Values estimated by a neural network for known or invented materials (not first-principles results):

interface between Nb(110) and Li₃PO₄(010) by ML-r2SCAN+rVV10 (remark: this method failed a lab check) → work of separation 0.74 J/m²
Al3Sc(111) on Hf-ended SrHfO3(101) (orthorhombic perovskite structure) by ML-r2SCAN+rVV10 (remark: this method failed a lab check) → work of separation 1.35 J/m²
interface between Hf(0001) and Li-terminated LiAlO₂(101) by ML-r2SCAN+rVV10 (remark: this method failed a lab check) → work of separation 1.40 J/m²
Cu3Au(111) on B-ended Ta2B(001) (CuAl2 structure) by ML-r2SCAN+rVV10 (remark: this method failed a lab check) → work of separation 3.50 J/m²
Ni(111) on KBr(001) (rock salt structure) by ML-r2SCAN+rVV10 (remark: this method failed a lab check) → work of separation 0.50 J/m²
interface between Al(111) and InTaO₄(−111) by ML-r2SCAN+rVV10 (remark: this method failed a lab check) → work of separation 1.46 J/m²
interface between AgMg(110) and LaAlO₃(10−14) by ML-r2SCAN+rVV10 (remark: this method failed a lab check) → work of separation 1.09 J/m²
interface between Cu₃Au(111) and ThO₂(110) by ML-r2SCAN+rVV10 (remark: this method failed a lab check) → work of separation 0.94 J/m²
interface between Au(001) and HfSi(111) by ML-r2SCAN+rVV10 (remark: this method failed a lab check) → work of separation 2.86 J/m²
interface between Ba(110) and BaO-terminated BaZrO₃(001) by ML-r2SCAN+rVV10 (remark: this method failed a lab check) → work of separation 0.74 J/m²
interface between Au(001) and YOF(0001) by ML-r2SCAN+rVV10 (remark: this method failed a lab check) → work of separation 0.46 J/m²
interface between Be(0001) and LaPO₄(001) by ML-r2SCAN+rVV10 (remark: this method failed a lab check) → work of separation 0.64 J/m²
CuZn(110) on MoO2(010) (tugarinovite structure) by ML-r2SCAN+rVV10 (remark: this method failed a lab check) → work of separation 0.94 J/m²
interface between Cu(111) and YF₃(001) by ML-r2SCAN+rVV10 (remark: this method failed a lab check) → work of separation 0.59 J/m²
NiAl(110) on TaN-ended TaN(11−21) (ε-TaN structure) by ML-r2SCAN+rVV10 (remark: this method failed a lab check) → work of separation 2.71 J/m²
interface between Al(001) and LaScO₃(010) by ML-r2SCAN+rVV10 (remark: this method failed a lab check) → work of separation 1.51 J/m²
Pt(001) on TaN(10−11) (ε-TaN structure) by ML-r2SCAN+rVV10 (remark: this method failed a lab check) → work of separation 4.25 J/m²
interface between Fe(110) and PtSi(011) by ML-r2SCAN+rVV10 (remark: this method failed a lab check) → work of separation 3.49 J/m²
interface between W(110) and Mo-terminated SrMoO₃(001) by ML-r2SCAN+rVV10 (remark: this method failed a lab check) → work of separation 3.29 J/m²
CuAu(101) on ReB2(11−20) (rhenium diboride structure) by ML-r2SCAN+rVV10 (remark: this method failed a lab check) → work of separation 3.49 J/m²
interface between TiN(001) and Ti-terminated Ti₂GaC(0001) by ML-r2SCAN+rVV10 (remark: this method failed a lab check) → work of separation 2.98 J/m²
interface between La(111) and YF₃(111) by ML-r2SCAN+rVV10 (remark: this method failed a lab check) → work of separation 0.97 J/m²
interface between Co(0001) and V-terminated SrVO₃(001) by ML-r2SCAN+rVV10 (remark: this method failed a lab check) → work of separation 1.90 J/m²
interface between CoAl(110) and YAlO₃(001) by ML-r2SCAN+rVV10 (remark: this method failed a lab check) → work of separation 1.63 J/m²